According to ML-r2SCAN+rVV10 with HSE06 band edges, Sr3As4(010) [Fdd2] deposited on selenium(10-10) [P3121] has a valence band offset E_v(Sr3As4) − E_v(Se) of 0.22 eV.

According to ML-r2SCAN+rVV10 with HSE06 band edges, SiC2N4(110) [Pn-3m] deposited on lanthanum vanadate (010) [P21/c] has a valence band offset E_v(SiC2N4) − E_v(LaVO4) of 1.07 eV.

At the ML-r2SCAN+rVV10 with HSE06 band edges level, zirconia(210) [Pca21] deposited on tungsten diselenide (0001) [P63/mmc] shows a valence band offset E_v(ZrO2) − E_v(WSe2) of -2.15 eV.

At the ML-r2SCAN+rVV10 with HSE06 band edges level, I-42d CuAlSe2(110) on F-43m BeSe(110) shows a valence band offset E_v(CuAlSe2) − E_v(BeSe) of 0.54 eV.

According to ML-r2SCAN+rVV10 with HSE06 band edges, cesium azide (112) [I4/mcm] deposited on sodium hydride (100) [Fm-3m] has a valence band offset E_v(CsN3) − E_v(NaH) of -1.13 eV.

According to ML-r2SCAN+rVV10 with HSE06 band edges, calcium fluoride (110) [Fm-3m] deposited on Sr2ZnN2(001) [I4/mmm] has a valence band offset E_v(CaF2) − E_v(Sr2ZnN2) of -6.14 eV.

According to ML-r2SCAN+rVV10 with HSE06 band edges, rubidium calcium fluoride (100) [Pm-3m] deposited on yttrium borate (100) [Cmcm] has a valence band offset E_v(RbCaF3) − E_v(YBO3) of -2.53 eV.

At the ML-r2SCAN+rVV10 with HSE06 band edges level, platinum tetrafluoride (100) [Fdd2] deposited on boron subarsenide (0001) [R-3m] shows a valence band offset E_v(PtF4) − E_v(B6As) of -0.05 eV.

At the ML-r2SCAN+rVV10 with HSE06 band edges level, magnesium oxide (100) [Fm-3m] deposited on bismuth metasilicate (100) [Cmc21] shows a valence band offset E_v(MgO) − E_v(Bi2SiO5) of 0.16 eV.

According to ML-r2SCAN+rVV10 with HSE06 band edges, VFeSb(100) [F-43m] deposited on zinc diselenide (100) [Pa-3] has a valence band offset E_v(VFeSb) − E_v(ZnSe2) of -0.23 eV.

At the ML-r2SCAN+rVV10 with HSE06 band edges level, magnesium germanium nitride (100) [Pna21] deposited on gallium phosphide (110) [F-43m] shows a valence band offset E_v(MgGeN2) − E_v(GaP) of -1.35 eV.

According to ML-r2SCAN+rVV10 with HSE06 band edges, Fddd BaAu2P4(001) on Pnma LaGaO3(110) has a valence band offset E_v(BaAu2P4) − E_v(LaGaO3) of 3.11 eV.

At the ML-r2SCAN+rVV10 with HSE06 band edges level, tin dioxide (110) [P42/mnm] deposited on yttrium indium oxide (10-10) [P63cm] shows a valence band offset E_v(SnO2) − E_v(YInO3) of -0.77 eV.

At the ML-r2SCAN+rVV10 with HSE06 band edges level, AlInAs2(001) [P-4m2] [zincblende (100)] deposited on barium oxide (100) [Fm-3m], lattice match 2 shows a valence band offset E_v(AlInAs2) − E_v(BaO) of 1.67 eV.

At the ML-r2SCAN+rVV10 with HSE06 band edges level, sodium iodide (100) [Fm-3m] deposited on Bi2TeO6(010) [Cmce] shows a valence band offset E_v(NaI) − E_v(Bi2TeO6) of 0.88 eV.

At the ML-r2SCAN+rVV10 with HSE06 band edges level, silica(01-11) [P3221] deposited on lanthanum yttrium oxide (110) [Pnma] shows a valence band offset E_v(SiO2) − E_v(LaYO3) of -2.05 eV.

According to ML-r2SCAN+rVV10 with HSE06 band edges, P42/mnm MgF2(100) on P-3m1 ZrSe2(0001), fit 2 has a valence band offset E_v(MgF2) − E_v(ZrSe2) of -5.42 eV.

At the ML-r2SCAN+rVV10 with HSE06 band edges level, lanthanum yttrium oxide (100) [Pnma] deposited on barium titanate (110) [P4mm], lattice match 3 shows a valence band offset E_v(LaYO3) − E_v(BaTiO3) of -0.18 eV.

According to ML-r2SCAN+rVV10 with HSE06 band edges, AlGa3N4(010) [Cm] [wurtzite (11-20)] deposited on Na2PtO2(001) [Immm] has a valence band offset E_v(AlGa3N4) − E_v(Na2PtO2) of -0.02 eV.

At the ML-r2SCAN+rVV10 with HSE06 band edges level, lanthanum gallate (001) [Pnma] deposited on calcium molybdate (001) [I41/a], lattice match 3 shows a valence band offset E_v(LaGaO3) − E_v(CaMoO4) of 1.02 eV.

According to ML-r2SCAN+rVV10 with HSE06 band edges, strontium titanate (100) [Pm-3m] deposited on antimony telluride (0001) [R-3m] has a valence band offset E_v(SrTiO3) − E_v(Sb2Te3) of -1.77 eV.

At the ML-r2SCAN+rVV10 with HSE06 band edges level, cadmium cyanamide (01-12) [R-3m] deposited on yttrium oxyfluoride (0001) [R-3m] shows a valence band offset E_v(CdCN2) − E_v(YOF) of 1.88 eV.

According to ML-r2SCAN+rVV10 with HSE06 band edges, lithium chloride (100) [Fm-3m] deposited on Bi2MoO6(100) [Pca21] has a valence band offset E_v(LiCl) − E_v(Bi2MoO6) of -0.20 eV.

At the ML-r2SCAN+rVV10 with HSE06 band edges level, magnesium ditelluride (110) [Pa-3] deposited on DyNiSb(110) [F-43m] (remark: 4f levels left out) shows a valence band offset E_v(MgTe2) − E_v(DyNiSb) of -1.01 eV.

According to ML-r2SCAN+rVV10 with HSE06 band edges, molybdenum disulfide (0001) [R3m] deposited on AlInAs2(100) [P-4m2] [zincblende (110)] has a valence band offset E_v(MoS2) − E_v(AlInAs2) of -0.30 eV.

According to ML-r2SCAN+rVV10 with HSE06 band edges, strontium hafnate (010) [Pnma] deposited on germanium telluride (11-20) [R3m] has a valence band offset E_v(SrHfO3) − E_v(GeTe) of -3.23 eV.

According to ML-r2SCAN+rVV10 with HSE06 band edges, aluminum nitride (11-20) [P63mc] deposited on strontium hydride chloride (001) [P4/nmm] has a valence band offset E_v(AlN) − E_v(SrHCl) of 0.43 eV.

According to ML-r2SCAN+rVV10 with HSE06 band edges, Cmcm InI(001) on P4/nmm LaCuOSe(102) has a valence band offset E_v(InI) − E_v(LaCuOSe) of -0.14 eV.

At the ML-r2SCAN+rVV10 with HSE06 band edges level, platinum tetrafluoride (100) [Fdd2] deposited on silicon nitride (10-10) [P31c] shows a valence band offset E_v(PtF4) − E_v(Si3N4) of -0.53 eV.

According to ML-r2SCAN+rVV10 with HSE06 band edges, Fm-3m Mg2Sn(111) on P63/mmc GaSe(0001) has a valence band offset E_v(Mg2Sn) − E_v(GaSe) of 1.91 eV.

According to ML-r2SCAN+rVV10 with HSE06 band edges, RuIn3(101) [P42/mnm] deposited on AlGaN2(010) [Pmc21] [wurtzite (10-10)] has a valence band offset E_v(RuIn3) − E_v(AlGaN2) of 2.13 eV.

According to ML-r2SCAN+rVV10 with HSE06 band edges, AgScO2(0001) [R-3m] deposited on barium nickelate (10-10) [P63/mmc] has a valence band offset E_v(AgScO2) − E_v(BaNiO3) of 1.60 eV.